Surrogate-model predictions

rutile titanium dioxide in P4₂/mnm, (Sb_Ti–Ni_Ti) defect complex by ML-predicted DFT-HSE06 (remark: shallow levels aren't counted) => (+1/-1) CTL above the VBM 0.93 eV
alpha-aluminum oxide, (Ge_Al–Be_Al) defect complex by surrogate DFT-HSE06 (remark: shallow levels aren't counted) => (+2/+1) CTL above the VBM 0.46 eV
HfO2 in Pca21, Ni on Hf's site next to Y on Hf's site by surrogate DFT-HSE06 (remark: shallow levels aren't counted) => (+2/+1) CTL above the VBM 0.32 eV
2H-tungsten disulfide in P6₃/mmc, (Hᵢ–Ga_W) defect complex by ML-estimated DFT-HSE06 => E_bind ((Ga_W-Hᵢ)× formed from Ga_W′ + Hᵢ•, positive means attraction) 0.98 eV
h-BN in P63/mmc, P on N's site next to interstitial Na by ML-estimated DFT-HSE06 (remark: shallow levels aren't counted) => (+1/-1) CTL above the VBM 4.02 eV
wurtzite beryllium oxide, (Cuᵢ–B_Be) defect complex by ML-predicted DFT-HSE06 => E_bind (Fermi level at the valence band maximum, positive means attraction) -1.32 eV
indium phosphide, (Fᵢ–S_P) defect complex by ML-DFT-HSE06 => E_bind ((S_P-Fᵢ)× formed from S_P• + Fᵢ′, positive means attraction) 0.49 eV
MgO in Fm-3m, Nb on Mg's site next to Sn on Mg's site by surrogate DFT-HSE06 (remark: shallow levels aren't counted) => (+5/+4) CTL above the VBM 1.75 eV
silicon, (Pd_Si–Al_Si) defect complex by ML-predicted DFT-HSE06 => E_bind (Fermi level at the valence band maximum, positive means attraction) 1.25 eV
baddeleyite (zirconium dioxide), (Ga_Zr–Be_Zr) defect complex by ML-DFT-HSE06 => E_bind (neutral pair from neutral constituents, positive means attraction) 1.2 eV
gallium nitride, (Coᵢ–C_Ga) defect complex by ML-predicted DFT-HSE06 => E_bind (neutral pair from neutral constituents, positive means attraction) 1.58 eV
C in Fd-3m, Fe on C's site next to interstitial O by estimated DFT-HSE06 => E_bind ((Fe_C-Oᵢ)•• formed from Fe_C•• + Oᵢ×, positive means attraction) 2.09 eV
α-quartz SiO2 in P3221, B on Si's site next to interstitial Fe by surrogate DFT-HSE06 => E_bind (Fermi level at the valence band maximum, positive means attraction) 1.37 eV
zinc-blende Si₀.₅Ge₀.₅ in F4̄3m, interstitial vanadium complexed with As at the Si position, an ordered alloy by surrogate DFT-HSE06 (remark: shallow levels aren't counted) => (+2/+1) CTL above the VBM 0.51 eV
hafnon (hafnium silicate), (Hᵢ–Cd_Hf) defect complex by ML-DFT-HSE06 => E_bind ((Cd_Hf-Hᵢ)• formed from Cd_Hf× + Hᵢ•, positive means attraction) 0.58 eV
4H-SiC in P63mc, Ga on Si's site next to Ru on C's site by ML-DFT-HSE06 (remark: shallow levels aren't counted) => (+1/0) CTL above the VBM 2.18 eV
β-Si3N4 in P63/m, interstitial Na next to interstitial O by ML-DFT-HSE06 (remark: shallow levels aren't counted) => (+1/-1) CTL above the VBM 1.73 eV
β-Ga2O3 in C2/m, Sc on Ga's site next to interstitial Cu by ML-estimated DFT-HSE06 => E_bind ((Sc_Ga-Cuᵢ)•• formed from Sc_Ga× + Cuᵢ••, positive means attraction) 0.07 eV
rutile tin dioxide in P4₂/mnm, (Feᵢ–Zn_Sn) defect complex by ML-DFT-HSE06 => E_bind ((Zn_Sn-Feᵢ)× formed from Zn_Sn′′ + Feᵢ••, positive means attraction) 2.8 eV
bixbyite yttria, (Hᵢ–Hᵢ) defect complex by ML-estimated DFT-HSE06 => E_bind ((Hᵢ-Hᵢ)′′ formed from Hᵢ′ + Hᵢ′, positive means attraction) -0.29 eV
ordered Hf₀.₅Zr₀.₅O₂ in Pc, (Cᵢ–F_O) defect complex, an ordered alloy by ML-predicted DFT-HSE06 (remark: shallow levels aren't counted) => (+5/+3) CTL below the CBM 2.74 eV
cobalt in P6₃/mmc, interstitial N (Nᵢ) diffusion, hcp by ML-predicted DFT-r2SCAN => migration barrier 1.12 eV
zinc telluride, interstitial S (Sᵢ) diffusion, q = 0 by ML-DFT-r2SCAN => migration barrier 0.55 eV
germanium, (Oᵢ–Te_Ge) defect complex by surrogate DFT-HSE06 => E_bind (neutral pair from neutral constituents, positive means attraction) 0.11 eV